Within ML-r2SCAN, BeFe2SiO6 (space group Fdd2) (temperature: 300) is found to have a mean lattice thermal conductivity with one isotope of each element at 300 K by the Boltzmann equation in r2SCAN of 8.9 W/(m K).

Within ML-r2SCAN, Ga₂SiS (space group #122) (calculated at 300 K) is found to have an isotopically pure lattice thermal conductivity of 12.9 W/(m K).

Within ML-r2SCAN+rVV10, ThCaS₃ (space group #12) is found to have a mean lattice thermal conductivity with one isotope of each element at 300 K by the Boltzmann equation in r2SCAN of 2.99 W/(m K).

Within ML-r2SCAN+rVV10, Li6Si3Ag2Hg4GeTe16 (space group I-42m) (at 300 K) is found to have an isotopically pure lattice thermal conductivity of 0.54 W/(m K).

NbLuO₄ (space group #13) (calculated at 300 K) was studied in ML-r2SCAN, where its isotopically pure lattice thermal conductivity equals 5.2 W/(m K).

CrSrF₅ (space group #15) (calculated at 300 K) was studied in ML-r2SCAN+U, where its isotopically pure lattice thermal conductivity equals 2.09 W/(m K).

Tc₂Y₂O₇ (space group #227) (temperature: 300) was studied in ML-r2SCAN, where its mean lattice thermal conductivity with one isotope of each element at 300 K by the Boltzmann equation in r2SCAN equals 3.9 W/(m K).

MgSr₂N₂ (space group #36) (calculated at 300 K) was studied in ML-r2SCAN+rVV10, where its isotopically pure lattice thermal conductivity equals 5.5 W/(m K).

HfScNaO₄ (space group #26) was studied in ML-r2SCAN, where its mean lattice thermal conductivity with one isotope of each element at 300 K by the Boltzmann equation in r2SCAN equals 5.1 W/(m K).

Within ML-r2SCAN+rVV10, AgTbBaS₃ (space group #12) is found to have a mean lattice thermal conductivity with one isotope of each element at 300 K by the Boltzmann equation in r2SCAN of 1.42 W/(m K).

NiS₂O₇ (space group #39) (calculated at 300 K) was studied in ML-r2SCAN+U, where its isotopically pure lattice thermal conductivity equals 1.70 W/(m K).

W₂IrRe₂S₆O₄ (space group #10) (temperature: 300) was studied in ML-r2SCAN+rVV10, where its mean lattice thermal conductivity with one isotope of each element at 300 K by the Boltzmann equation in r2SCAN equals 46 W/(m K).

Within ML-r2SCAN+rVV10, K3P4 (space group Fdd2) (at 300 K) is found to have an isotopically pure lattice thermal conductivity of 0.82 W/(m K).

BiLiO₂ (space group #166) (calculated at 300 K) was studied in ML-r2SCAN, where its isotopically pure lattice thermal conductivity equals 2.05 W/(m K).

Within ML-r2SCAN, Ga₂EuAs₂O₇ (space group #155) (calculated at 300 K) is found to have an isotopically pure lattice thermal conductivity of 2.11 W/(m K).

P₄Se₃ (space group #11) (calculated at 300 K) was studied in ML-r2SCAN, where its isotopically pure lattice thermal conductivity equals 1.25 W/(m K).

Within ML-r2SCAN, WGa₂S₆ (space group #157) (calculated at 300 K) is found to have an isotopically pure lattice thermal conductivity of 8.9 W/(m K).

PtPb₂O₃ (space group #59) (temperature: 300) was studied in ML-r2SCAN, where its mean lattice thermal conductivity with one isotope of each element at 300 K by the Boltzmann equation in r2SCAN equals 3.7 W/(m K).

V₅Mn₃Mg₁₇O₂₅ (space group #8) (calculated at 300 K) was studied in ML-r2SCAN+U, where its isotopically pure lattice thermal conductivity equals 17.1 W/(m K).

CuKSe₂ (space group #127) was studied in ML-r2SCAN, where its mean lattice thermal conductivity with one isotope of each element at 300 K by the Boltzmann equation in r2SCAN equals 2.27 W/(m K).

Within ML-r2SCAN, Cu₄In₂Al₂Te₃Se₃O₂ (space group #43) (calculated at 300 K) is found to have an isotopically pure lattice thermal conductivity of 2.04 W/(m K).

PaBa₂Tl₃S₆ (space group #17) (calculated at 300 K) was studied in ML-r2SCAN+rVV10, where its isotopically pure lattice thermal conductivity equals 0.59 W/(m K).

Rb₂Te₄Pb₂S₁₃ (space group #15) was studied in ML-r2SCAN, where its mean lattice thermal conductivity with one isotope of each element at 300 K by the Boltzmann equation in r2SCAN equals 0.43 W/(m K).

SrSi₆O₈ (space group #38) (calculated at 300 K) was studied in ML-r2SCAN, where its isotopically pure lattice thermal conductivity equals 6.2 W/(m K).

Within ML-r2SCAN+rVV10, In₂MgSiAs₄ (space group #121) is found to have a mean lattice thermal conductivity with one isotope of each element at 300 K by the Boltzmann equation in r2SCAN of 12.9 W/(m K).

GaCd₂F₇ (space group #44) was studied in ML-r2SCAN, where its mean lattice thermal conductivity with one isotope of each element at 300 K by the Boltzmann equation in r2SCAN equals 1.64 W/(m K).

Within ML-r2SCAN, Ba₉Se₆S₄ (space group #115) (temperature: 300) is found to have a mean lattice thermal conductivity with one isotope of each element at 300 K by the Boltzmann equation in r2SCAN of 2.89 W/(m K).

Within ML-r2SCAN, Zn₂BaO₃ (space group #71) (calculated at 300 K) is found to have an isotopically pure lattice thermal conductivity of 4.2 W/(m K).

BiFe₃ScN₆O₂₁ (space group #2) (calculated at 300 K) was studied in ML-r2SCAN+U, where its isotopically pure lattice thermal conductivity equals 1.19 W/(m K).

La3Ga5O12 (space group P2/m) was studied in ML-r2SCAN, where its mean lattice thermal conductivity with one isotope of each element at 300 K by the Boltzmann equation in r2SCAN equals 5.1 W/(m K).

Pb₆Pt₄Rb₁₀O₁₅ (space group #160) was studied in ML-r2SCAN, where its mean lattice thermal conductivity with one isotope of each element at 300 K by the Boltzmann equation in r2SCAN equals 0.75 W/(m K).

PtNiCuO₄ (space group #2) (calculated at 300 K) was studied in ML-r2SCAN+U, where its isotopically pure lattice thermal conductivity equals 14.4 W/(m K).